crystal & space group & theory & result \\
\hline
Ba3Zr2Sn4 & Cmcm & ML-DFT-r2SCAN & plasma frequency 1.37 eV \\
orthorhombic FeSe$_{5}$Ta$_{2}$ & Cmcm, No. 63 & ML-r2SCAN+rVV10 & plasma frequency 0.88 eV \\
monoclinic Au$_{2}$Pd$_{2}$Y & C2/m, No. 12 & ML-DFT-r2SCAN & plasma frequency 4.64 eV \\
cubic InPtTa$_{6}$ & Pm$\bar{3}$, No. 200 & ML-DFT-r2SCAN & plasma frequency 3.26 eV \\
rhombohedral As$_{9}$Mo$_{2}$Sn$_{5}$Sr & R$\bar{3}$m, No. 166 & ML-DFT-r2SCAN & plasma frequency 1.82 eV \\
orthorhombic In$_{4}$K$_{3}$Sr$_{4}$ & Immm, No. 71 & ML-DFT-r2SCAN & r2SCAN plasma frequency 1.94 eV \\
orthorhombic Cu$_{4}$Pt$_{3}$Zn & Pmmm, No. 47 & ML-DFT-r2SCAN & plasma frequency 6.02 eV \\
Si6V2Ru & Immm & ML-DFT-r2SCAN & plasma frequency 2.22 eV \\
La5TiPd5Au4 & P6/mmm & ML-r2SCAN, from the Fermi surface & mean plasma energy ħω_p 2.77 eV \\
tetragonal Co$_{12}$MoV$_{3}$ & P4/mmm, No. 123 & ML-DFT-r2SCAN & plasma frequency 3.20 eV \\
monoclinic AsCa$_{2}$Li$_{4}$Pt & P2/m, No. 10 & ML-r2SCAN+rVV10 & plasma frequency 3.00 eV \\
orthorhombic CoZnZr$_{3}$ & Cmmm, No. 65 & ML-DFT-r2SCAN & plasma frequency 2.54 eV \\
monoclinic Ni$_{2}$Rh & C2/c, No. 15 & ML-DFT-r2SCAN & plasma frequency 5.30 eV \\
tetragonal ordered Ba$_{0.2}$Ca$_{0.8}$ & I4/m, No. 87 & ML-DFT-r2SCAN & plasma frequency 2.30 eV \\
orthorhombic Ag$_{8}$Fe$_{4}$La$_{15}$Y$_{5}$ & Pbam, No. 55 & ML-DFT-r2SCAN & plasma frequency 1.55 eV \\
Lu2Fe6Ge3 & P-62m & ML-DFT-r2SCAN & plasma frequency 2.11 eV \\
tetragonal AgGa$_{2}$LaZn & P4mm, No. 99 & ML-DFT-r2SCAN & plasma frequency 5.38 eV \\
Ir3CuB2 & Ibam & ML-DFT-r2SCAN & plasma frequency 4.94 eV \\
tetragonal La$_{4}$Mg & I4/m, No. 87 & ML-DFT-r2SCAN & plasma frequency 3.00 eV \\
orthorhombic NiPd$_{4}$V & Cmmm, No. 65 & ML-DFT-r2SCAN & plasma frequency 3.95 eV \\
Er2MgSi7Sb3Rh10 & P-6m2 & ML-DFT-r2SCAN & plasma frequency 3.28 eV \\
Nb6MoNi & I4/mmm & ML-DFT-r2SCAN & plasma frequency 4.58 eV \\
rhombohedral InRh$_{3}$Sn$_{3}$ & R$\bar{3}$, No. 148 & ML-DFT-r2SCAN & plasma frequency 3.02 eV \\
orthorhombic HfRh & Cmcm, No. 63 & ML-DFT-r2SCAN & plasma frequency 4.11 eV \\
monoclinic Al$_{8}$Au$_{8}$Cu$_{3}$Li$_{3}$ & C2/m, No. 12 & ML-DFT-r2SCAN & plasma frequency 5.34 eV \\
triclinic As$_{8}$Fe$_{2}$Ni$_{6}$PbTi$_{3}$Zr$_{2}$ & P1, No. 1 & ML-DFT-r2SCAN & plasma frequency 1.06 eV \\
tetragonal BiCa$_{2}$Ge$_{6}$Pt$_{4}$ & P4/mmm, No. 123 & ML-r2SCAN+rVV10 & plasma frequency 3.96 eV \\
rhombohedral Fe$_{9}$HfTi$_{2}$ & R$\bar{3}$m, No. 166 & ML-DFT-r2SCAN & plasma frequency 3.17 eV \\
tetragonal Cr$_{2}$GeMn$_{2}$SiV$_{2}$ & P$\bar{4}$m2, No. 115 & ML-DFT-r2SCAN & plasma frequency 2.63 eV \\
rhombohedral Cd$_{2}$GaNOZr$_{6}$ & R$\bar{3}$m, No. 166 & ML-DFT-r2SCAN & plasma frequency 2.31 eV \\
Ca2LaAu & Amm2 & ML-DFT-r2SCAN & plasma frequency 2.32 eV \\
Sc3Hf2NbPd6 & C2/m & ML-DFT-r2SCAN & plasma frequency 3.68 eV \\